Calculated results with some random noise added

- monoclinic HfO2, Ca_Hf substitution next to Ti on the Hf site: approximate HSE06 (remark: the host may rearrange around Ca_Hf–Ti_Hf(+2); the host may rearrange around Ca_Hf(0)) binding energy (positive if they attract) (Ca_Hf(0) + Ti_Hf(+1) + h⁺ → Ca_Hf–Ti_Hf(+2)) 0.64 eV
- diamond cubic Si [Fd-3m], complex of a Te atom occupying a Si site and a N atom at an interstitial site: approximate HSE06 binding energy when E_F lies at the valence band's top 0.71 eV
- 4H-SiC [P63mc], P_C-Sc_Si pair: approximate HSE06 neutral complex dissociation energy 2.87 eV
- α-Al2O3 [R-3c], complex of substitutional calcium on the aluminum sublattice and a nitrogen atom occupying an oxygen site: approximate HSE06 binding energy (positive if they attract) (Ca_Al(-1) + N_O(0) → Ca_Al–N_O(-1)) -0.07 eV
- beta-Ga2O3, Al_Ga substitution next to Zn at a Ga site: approximate HSE06 binding energy (Fermi level at the host's own trapped hole's level) 0.12 eV
- wurtzite GaN, oxygen on the nitrogen site beside cadmium on the gallium site: approximate HSE06 binding energy at E_F = the valence band's top 0.38 eV